# A fitted model's guesses for real and hypothetical materials

We ran ML-r2SCAN+rVV10 on B14H21N3OS (space group P-1) and found that its hole effective mass is 13.8 mₑ.
When a Nb2MnB2(201) slab (space group No. 127) is calculated with ML-r2SCAN+rVV10, the surface energy is 3.28 J/m².
We ran ML-r2SCAN+rVV10 with HSE06 band edges on a hexagonal Na3Sb(10-11)/trigonal SiO2(10-11) junction, fit 2 and found that its valence band offset ΔEv (positive if lower in SiO2) is 5.22 eV.
We ran ML-r2SCAN with HSE06 band edges on a Nd_Zn center in MgZnS2 (space group No. 26) (at the allowed chemical potentials that minimize its formation energy) (remark: further charges may be stable) and found that its formation energy with the Fermi level at midgap is 0.97 eV.
We ran ML-r2SCAN+rVV10 on a La5CTe4(001) slab (space group No. 87) and found that its surface energy is 0.57 J/m².
We ran ML-r2SCAN+U and HSE06 on Zr2Ti2P2PdSO14 (space group C2) and found that its electronic contribution to the dielectric constant is 3.91.
When a F_S center in BeS (space group No. 216) is calculated with ML-DD-RSH-CAM (remark: further charges may be stable), the ε(+/0) − Ev is 4.04 eV.
When a F_S center in PbS (space group No. 225) is calculated with ML-DD-RSH-CAM (remark: further charges may be stable), the ε(+/0) − Ev is 0.71 eV.
We ran ML-DFT-r2SCAN on Li2SrSiO4 (space group Ama2) and found that its bulk modulus is 89 GPa.
When a Vac_O center in BaY2O4 (space group No. 62) is calculated with ML-DFT-HSE06 (remark: further charges may be stable), the ε(+/0) − Ev is 4.29 eV.
We ran ML-r2SCAN+rVV10 on the Rh(111)/WB(112) interface (remark: this method failed a lab check) and found that its work of separation W_sep is 4.87 J/m².
When SiAsSb3 (space group No. 148) is calculated with ML-DFT-HSE06, the formation energy is 0.08 eV atom⁻¹.
When amorphous Si54Al28Sr18 oxide is calculated with ML-r2SCAN with HSE06's shift (remark: a learned potential made the glass; this method failed a lab check), the estimated Tauc optical gap is 6.46 eV.
When Al0.1875Ga0.8125P0.375Sb0.625/In0.1875Al0.8125As0.125Sb0.875 on ZnTe(001) is calculated with ML-HSE06 with spin–orbit coupling (remark: this method failed a lab check), the conduction band offset ΔEc (positive if lower in Al0.1875Ga0.8125P0.375Sb0.625) is 0.47 eV.
We ran ML-r2SCAN+rVV10 on Rb2GeCl2F4 (space group No. 2) and found that its hole effective mass is 6.3 mₑ.
We ran ML-r2SCAN+U on Sr2V3O8(OH) (space group P21/m) and found that its formation energy is -2.71 eV atom⁻¹.
We ran ML-DFT-r2SCAN on Sr4Ni3O10 (space group P21/c) (remark: without LO-TO splitting) and found that its highest optical phonon frequency at Γ is 682 cm^-1.
When Fm-3m Ag(111) on Pbam PbZrO3(100), fit 4 is calculated with ML-r2SCAN+rVV10 with HSE06 band edges (remark: this method failed a lab check), the φBn is 2.04 eV.
We ran ML-DFT-r2SCAN on RuTeSe (space group No. 14) and found that its optical dielectric constant calculated with r2SCAN is 17.4.
When the a-SiO2/a-HfO2 interface with Na–Ta oxide interlayer (cation ratio 50:50) is calculated with ML-DFT-r2SCAN (remark: a learned potential made the glass; this method failed a lab check; the HfO2 is largely crystalline), the gate threshold voltage shift is -0.982 V.
When non-crystalline La0.42Sr0.3Hf0.28O1.49 is calculated with ML-r2SCAN+rVV10 (remark: a learned potential made the glass), the E is 79 GPa.
We ran ML-r2SCAN+rVV10 on non-crystalline B3H2 (1.579 g/cc) (remark: a learned potential made the glass) and found that its E is 96 GPa.
We ran ML-r2SCAN+rVV10 on a Vac_Te⁰ center in Al3NaTe2 (space group No. 71) (Te-rich growth conditions) and found that its formation energy is 2.61 eV.
We ran ML-r2SCAN, from the Fermi surface on CrNi2Ir (space group No. 152) and found that its average unscreened plasma frequency is 2.77 eV.